# Approximate values from a learned model for possibly hypothetical materials (not first-principles results)

We ran ML-r2SCAN meta-GGA on the (010) surface of CaSiO2 in Imma and found that its ionization energy is 3.48 eV.
We ran ML-r2SCAN meta-GGA on a (001)-oriented TiAlLu2CaNaO8 surface in P-42_1m and found that its ionization energy is 4.44 eV.
When the (110) surface of MgTa2O6 in P42/mnm is calculated with ML-r2SCAN+U+rVV10, the ionization energy is 7.84 eV.
When the (100) surface of P2Se3 in Pnma is calculated with ML-r2SCAN+rVV10, the ionization energy is 5.23 eV.
When a (311)-oriented CuV2Mn3Mg6O13 surface in P4_332 is calculated with ML-r2SCAN+U+rVV10, the ionization energy is 3.68 eV.
We ran ML-r2SCAN+U+rVV10 on a (110)-oriented UBaKO4 surface in I4mm and found that its ionization energy is 3.79 eV.
We ran ML-r2SCAN meta-GGA on the (100) surface of Ca3InAs3 in Pnma and found that its ionization energy is 3.46 eV.
We ran ML-r2SCAN meta-GGA on a (010)-oriented TlTeO3F surface in P2_1/m and found that its ionization energy is 6.63 eV.